Machine-learning estimates, not calculations

Q: What does surrogate HSE06 give for interstitial C next to Br at a site normally held by N in wurtzite GaN (remark: shallow levels aren't counted)?
A: The ε(+1/0) referenced to the valence band edge is 2.8 eV.

Task: estimate the ML-r2SCAN result for Au_int in charge state -1 in Si (diamond-cubic).
Answer: energy barrier for diffusion (excluding formation) 0.54 eV

Q: What does ML-predicted HSE06 give for a Ge_B substitution paired with substitutional Mg on the B sublattice in h-BN [P63/mmc]?
A: The charge-conserving binding energy for Ge_B(+1) + Mg_B(-1) → Ge_B–Mg_B(0) is 1.35 eV.

Q: What does ML-r2SCAN give for the +1 state of mobile interstitial N in zinc-blende CdTe?
A: The migration barrier is 0.86 eV.

Q: What does ML-estimated HSE06 give for the Fe interstitial adjacent to Al at a site normally held by C in 4H-SiC [P63mc] (remark: shallow levels aren't counted)?
A: The +2/+1 thermodynamic level (from VBM) is 0.55 eV.

Q: What does ML-estimated HSE06 give for the 1NN complex of an extra Na atom between lattice sites with Mg substituting for Hf in monoclinic HfO2 (remark: shallow levels aren't counted)?
A: The energy of the +1/-1 transition above the valence band top is 0.99 eV.

Q: What does surrogate HSE06 give for a nearest-neighbor pair of tungsten at an aluminum site and substitutional hafnium on the aluminum sublattice in θ-Al2O3?
A: The reaction energy gain for Hf_Al(-1) + W_Al(-1) → Hf_Al–W_Al(-2) is 0.98 eV.

Q: What does surrogate HSE06 give for Sb on Zr's site next to a vacancy of O in baddeleyite (ZrO2) (remark: shallow levels aren't counted)?
A: The transition level for +3/+1 relative to the VBM is 2.76 eV.

Task: estimate the ML-HSE06 result for a complex of a Sr atom occupying a Hf site and an O interstitial in HfZrO4 [Pc] (an ordered alloy).
Answer: binding energy (positive if they attract) (between neutral defects) 1.46 eV

Q: What does estimated HSE06 give for the 1NN complex of one O atom in an interstitial position with In at a site normally held by C in diamond (remark: shallow levels aren't counted)?
A: The ε(+1/0) above the valence band maximum is 1.33 eV.

Task: estimate the ML-predicted HSE06 result for the Sn_Ga-W_Ga pair in monoclinic Ga2O3.
Answer: binding energy (Fermi level at the host's own trapped hole's level) -1.04 eV

Task: estimate the ML-HSE06 result for P on Si's site next to interstitial Cu in α-quartz SiO2 [P3221] (remark: shallow levels aren't counted).
Answer: thermodynamic 0/-2 level above the valence band 7.15 eV

Task: estimate the ML-estimated HSE06 result for a single S atom replacing O next to the S_O substitutional defect in bixbyite In2O3.
Answer: Fermi-level-dependent binding energy at the conduction band's bottom 0.21 eV

Task: estimate the ML-estimated HSE06 result for a complex of a Cd atom occupying an In site and Mo in place of one In atom in ZB InP.
Answer: binding energy (positive if they attract) (Cd_In(-1) + Mo_In(+1) → Cd_In–Mo_In(0)) 0.34 eV

Q: What does ML-predicted HSE06 give for substitutional calcium on the aluminum sublattice paired with manganese replacing an aluminum atom in wurtzite AlN [P63mc] (remark: shallow levels aren't counted)?
A: The ε(0/-1) measured down from the conduction band edge is 3.74 eV.

Task: estimate the ML-estimated DFT (r2SCAN) result for vanadium diffusing interstitially in GaP (2+ charge state).
Answer: migration barrier 1.45 eV

Q: What does estimated HSE06 give for N on S's site next to Zn on Mo's site in 2H-MoS2 (remark: shallow levels aren't counted)?
A: The E_C − ε(0/-1) is 1.25 eV.

Q: What does ML-estimated r2SCAN give for the +3 state of interstitial Cr in Ge [Fd-3m] (diamond-cubic)?
A: The energy barrier for diffusion (excluding formation) is 0.92 eV.